We used a machine-learned model to estimate what the named method would give for every value below; these are not calculations or measurements. Some random noise has been added.

The short answer is that the surrogate r2SCAN relaxed separation work (lower of the values for leaving the impurity on the film or on the substrate) for the Ag(001)-on-polar orthorhombic hafnia-type ZrO2(100) interface carrying 8.7 atoms of C per square nanometre (remark: not checked against measurements) is about 0.2 J/m².
For reference, the surrogate HSE06 pair dissociation energy (energy needed to split the neutral pair into isolated neutral defects) for the C_Se substitutional defect adjacent to F at an interstitial site in zinc-blende ZnSe is about 1.2 eV.
The value we adopt for the surrogate r2SCAN interfacial dopant segregation energy of an extra Mo atom between lattice sites at the plane of contact between ZrGe2 and Ge(001) (remark: an idealized interface) is about -2.7 eV.
We consider the Nb interstitial at the boundary between Ge(001) and a film of V3Si (remark: an idealized interface), for which the surrogate r2SCAN best-site segregation energy (interface minus semiconductor interior) is -3.1 eV.
With exchange and correlation described by surrogate r2SCAN, the interfacial segregation energy for interstitial Ru at the junction of Zn and Si(001) (remark: an idealized interface) is -1.7 eV.
For an interstitial Pd atom and the Nb interstitial on neighbouring sites in anatase TiO2, the surrogate HSE06 pair binding strength (energy by which the neutral pair lies below its separate neutral constituents) is about 0.86 eV.
The predicted binding energy (separated minus paired, all defects neutral) for the first-neighbour pair formed by interstitial Cu and the Pt interstitial in GaAs, using surrogate HSE06, is about 0.4 eV.
The surrogate HSE06 functional places the interstitial binding energy (relative to the existing neutral cluster and a distant neutral interstitial, positive if bound) for Si containing an interstitial Ag atom attached to the vacancy-dopant cluster P2V at 4.23 eV.
Q: What is the surrogate HSE06 binding energy of the added interstitial for an interstitial Ni atom attached to the B4V complex in Si (Fd-3m) (remark: all defects neutral)? A: 2.03 eV.
As for SiGe, ordered as zinc blende (the real alloy is random) with Y on the Si sublattice sitting right next to an interstitial Nb atom, the neutral-pair binding energy with surrogate HSE06 comes out at 1.94 eV.
At the surrogate r2SCAN level, the energy of segregation (dopant at the optimal interface site minus dopant in the semiconductor) for Al at a site normally held by Ge in the interfacial region of Sn (white tin)/Ge(111) (remark: an idealized interface) is -0.3 eV.
The surrogate r2SCAN functional places the interface segregation energy for Cr (bcc) on Ge(111) with substitutional P on the Ge site at the interface (remark: an idealized interface) at -2.1 eV.
